Neural-network predictions for real and hypothetical materials (not first-principles results)

compound	space group	system	functional	result
Cs₂TiMo₃O₁₂	P321, #150	temperature: 300	ML-r²SCAN	isotropic average of the lattice thermal conductivity tensor at room temperature without isotopic disorder (phonon Boltzmann equation, r2SCAN meta-GGA) 0.61 W/m-K
BaGa2SnS6	C2/c	at 300 K	ML-r²SCAN+rVV10	lattice thermal conductivity κl in the absence of isotopic disorder 1.52 W/m-K
FrCl	Pm-3m, #221	300 K	ML-r²SCAN+rVV10	lattice thermal conductivity κl in the absence of isotopic disorder 1.34 W/m-K
La₃Mg₂Fe₄WO₁₅	Pna2₁, #33	300 K	ML-r²SCAN+U	lattice thermal conductivity κl in the absence of isotopic disorder 2.78 W/m-K
Ca₂BiAlO₆	Fm-3m, #225	300 K	ML-r²SCAN	lattice thermal conductivity κl in the absence of isotopic disorder 3.6 W/m-K
K₂RbBa₃Cl₉	P3, #143	-	ML-r²SCAN	isotropic average of the lattice thermal conductivity tensor at room temperature without isotopic disorder (phonon Boltzmann equation, r2SCAN meta-GGA) 0.61 W/m-K
Li₂Mn₂OF₆	P-1, #2	300 K	ML-r²SCAN+U	lattice thermal conductivity κl in the absence of isotopic disorder 3.12 W/m-K
CsNi₂V₂O₇Cl	Pma2, #28	300 K	ML-r²SCAN+U	lattice thermal conductivity κl in the absence of isotopic disorder 1.51 W/m-K
ZnGa₃AsTe₄	P1, #1	-	ML-r²SCAN	isotropic average of the lattice thermal conductivity tensor at room temperature without isotopic disorder (phonon Boltzmann equation, r2SCAN meta-GGA) 7.6 W/m-K
MgWO4	C2/c	at 300 K	ML-r²SCAN+rVV10	lattice thermal conductivity κl in the absence of isotopic disorder 5.5 W/m-K
ZnBiO₂Cl	Imm2, #44	300 K	ML-r²SCAN	lattice thermal conductivity κl in the absence of isotopic disorder 2.84 W/m-K
Zr3O3N2	Cmc21	at 300 K	ML-r²SCAN	lattice thermal conductivity κl in the absence of isotopic disorder 10.9 W/m-K
Ga2AlTeO6	C2/c	at 300 K	ML-r²SCAN+U	lattice thermal conductivity κl in the absence of isotopic disorder 8.6 W/m-K
CaB₂N₂H₁₀	C2, #5	300 K	ML-r²SCAN+rVV10	lattice thermal conductivity κl in the absence of isotopic disorder 2.46 W/m-K
KWSbO₆	P4₁22, #91	temperature: 300	ML-r²SCAN	isotropic average of the lattice thermal conductivity tensor at room temperature without isotopic disorder (phonon Boltzmann equation, r2SCAN meta-GGA) 1.79 W/m-K
MgInSbTe	R3m, #160	-	ML-r²SCAN+rVV10	isotropic average of the lattice thermal conductivity tensor at room temperature without isotopic disorder (phonon Boltzmann equation, r2SCAN meta-GGA) 9.2 W/m-K